| Crystal | Space group | Case | Method | Remark | Result |
|---|---|---|---|---|---|
| Sn | I41/amd | dilute O solute | ML-r²SCAN | - | enthalpy of solution from the pure element -0.75 eV |
| amorphous Ge28.9Sc7.7O51.3N12 | - | - | ML-r²SCAN | a learned potential made the glass | formation energy E_f -2.04 eV per atom |
| LiCuZn2 | Fm-3m | (331) surface | ML-r²SCAN | - | vacuum work function 3.73 eV |
| In4Lu7NbNi8 | No. 12 | - | ML-r²SCAN | - | predicted energy gap 0.00 eV |
| Na3SeF | Pm-3m | - | ML-r²SCAN | - | ε_inf 3.24 |
| Al(001)/Ca-terminated CaTiO3(010) (orthorhombic perovskite type) | - | - | ML-r²SCAN+rVV10 | this method failed a lab check | interfacial cleavage energy 1.12 J m⁻² |
| V4O | Cmce | (010) surface | ML-r²SCAN | - | surface formation energy 2.35 J m⁻² |
| AgMg(110) on Ca-ended CaZrO3(010) (orthorhombic perovskite structure) | - | - | ML-r²SCAN+rVV10 | this method failed a lab check | interfacial cleavage energy 0.94 J m⁻² |
| WIr3 on CdZnTe2(001) | - | - | ML-r²SCAN | - | interface energy E_int 1.57 J m⁻² |
| Ba3MnN3 | No. 176 | (10-10) slab | ML-r²SCAN | - | surface formation energy 0.52 J m⁻² |
| NaTaO3/KTa0.5Nb0.5O3 heterojunction, (001) orientation, at the in-plane lattice constant of Sr0.5Pb0.5TiO3 | - | - | an ML model of a dielectric-dependent hybrid + SOC | this method failed a lab check | CBO (second layer relative to the first layer) -0.85 eV |
| ordered Ba0.8Ca0.2F2 | No. 87 | - | ML-r²SCANh | - | static εr 8.0 |
| SrZrO3/LaAl0.5Sc0.5O3 on KNbO3(001) | - | - | an ML model of a dielectric-dependent hybrid + SOC | this method failed a lab check | CBO (second layer relative to the first layer) 0.89 eV |
| O3Sn2 | No. 14 | interstitial N (N_i) | an ML model of the study of a defect (r²SCAN+rVV10, against HSE06's band edges) | further charges may be stable | defect formation energy at mid-gap under the most favorable growth conditions 3.97 eV |
| O16SnTi7 | No. 11 | interstitial H (H_i) | an ML model of the study of a defect (r²SCAN, against HSE06's band edges, with one trapped carrier's self-interaction removed) | further charges may be stable | defect formation energy at mid-gap under the most favorable growth conditions -0.50 eV |
| ZnTe(110) contacted by NbN | - | - | ML-r²SCAN | - | interface energy E_int 0.59 J m⁻² |